Estimated by a model fitted to DFT

With estimated r²SCAN+rVV10, we obtain for P-3m1 Sm2O2S(0001) on Cmce P(010) an interface separation energy of 0.4 J/m².
With estimated r²SCAN+rVV10, we obtain for a film of Pd₅B₂(201) [C2/c] on Na₂PtO₂(010) [Immm] (remark: this method failed a lab check: work of separation) an interface separation energy of 1.4 J/m².
With estimated r²SCAN+rVV10, we obtain for a film of Cu₂ZnGeSe₄(001) [I-42m] on AlF₃(01-12) [R-3c] an interface separation energy of 0.2 J/m².
Calculations on a film of Zr₂Ni(110) [I4/mcm] on YbHg(111) [Pm-3m] with estimated r²SCAN+rVV10 yield an interface separation energy of 2.9 J/m².